# Predictions of a model fitted to DFT for real and hypothetical materials (not first-principles results)

[ML-r2SCAN+U and HSE06] NaCeP2O7 (Pnma): lattice contribution to the static dielectric constant = 5.8
[ML-r2SCAN+rVV10 shifted to the HSE06 gap] C6H6MgN10O2S (P-1): α_direct at λ = 589 nm = 0.0 per μm
[ML-r2SCAN+rVV10] Ia-3 Tm2O3(110) on Pnma MoO3(100): interface dipole potential = -1.29 eV
[ML-DFT (r2SCAN)] CaLu2O4 (R3m), 300 K: lattice part of the thermal conductivity along c = 7.0 W m⁻¹ K⁻¹
[ML-DFT (r2SCAN)] La3Ir3Si (C2/m): imaginary part of the dielectric constant due to interband transitions at 5 eV = 8.5
[ML-r2SCAN+U shifted to the HSE06 gap] Ag5TlF8 (Pnma): index of refraction for c-polarized light (589 nm) = 2.00
[ML-r2SCAN+rVV10] C14H11O4K (C2/c): elastic constant C13 = 11 GPa
[ML-DFT (r2SCAN)] Sm5Mo4Pt14Rh2Pb (C2/m): r.m.s. Fermi speed = 2.59 ×10⁵ m/s
[ML-DFT (r2SCAN)] (111)-oriented Fe2CoBe surface (F-43m): isotropic part of the surface stress tensor (positive for tension) = 1.31 N/m
[ML-DFT (r2SCAN)] Mg8RuAg2 (Immm): R at the reflectance dip = 59.4 %
[ML-r2SCAN+rVV10] MgTl11Cu3Sb2Te3 (P-3m1): cohesion energy = 2.78 eV atom⁻¹
[ML-r2SCAN+U] (010)-oriented Mn4Ta2O9 surface (Cc): isotropic part of the surface stress tensor (positive for tension) = 0.53 N/m
[ML-DFT (r2SCAN)] U6LiBi2 (P-62m): largest principal value of ω_p = 1.80 eV
[ML-DFT (r2SCAN)] Ba2Pt6SnGe (P-3m1): cohesion energy = 5.24 eV atom⁻¹
[ML-r2SCAN+rVV10 and r2SCAN] BaAg2GeTe2S2 (C2): highest longitudinal piezoelectric coefficient g = 145 mV m/N
[ML-DFT (r2SCAN)] Lu3Hf3CrNi (Cmm2): imaginary part of the dielectric constant due to interband transitions at 0.5 eV = 63